# Learned estimates of DFT results for known or invented materials (not calculations)

Within ML-r2SCAN+rVV10 with HSE06 band edges, an iodine-site vacancy in Ba4SiI4 (space group C2/m) (in the growth that favours it most) (remark: further charges may be stable) is found to have a formation energy (EF = Eg/2) of 0.56 eV.
A selenium-site vacancy in GeSe (space group Pnma) (in the growth that favours it most) was studied in ML-r2SCAN+rVV10 with HSE06 band edges (remark: further charges may be stable), where its formation energy (EF = Eg/2) equals 1.90 eV.
Er on Ge's site in Sr3GeO5 (space group P4/ncc) (in the growth that favours it most) was studied in ML-r2SCAN with HSE06 band edges (remark: further charges may be stable), where its formation energy (EF = Eg/2) equals 0.93 eV.
Within ML-r2SCAN with HSE06 band edges, interstitial hydrogen in CaSi(BO3)2 (space group R-3) (in the growth that favours it most) (remark: further charges may be stable) is found to have a formation energy (EF = Eg/2) of 2.09 eV.
Within ML-r2SCAN+rVV10 with HSE06 band edges, interstitial sodium in RbGe3As3 (space group Pnma) (in the growth that favours it most) (remark: further charges may be stable) is found to have a formation energy (EF = Eg/2) of 0.97 eV.
O vacancy in Na4V2O7 (space group P212121) (in the growth that favours it most) was studied in ML-r2SCAN with HSE06 band edges (remark: further charges may be stable), where its formation energy (EF = Eg/2) equals 0.01 eV.
A silicon-on-aluminum substitution in Al2GeO4F2 (space group Pnma) (in the growth that favours it most) was studied in ML-r2SCAN with HSE06 band edges (remark: further charges may be stable), where its formation energy (EF = Eg/2) equals 0.56 eV.
A barium-site vacancy in BaMgSbF (space group P4/nmm) (in the growth that favours it most) was studied in ML-r2SCAN with HSE06 band edges (remark: further charges may be stable), where its formation energy (EF = Eg/2) equals 2.09 eV.